| compound | theory | n-type Schottky barrier [eV] |
|---|---|---|
| Fe(110)–Y₂Si₂O₇(110) (thortveitite structure) interface | ML-r2SCAN+rVV10 with HSE06 band edges | 2.20 |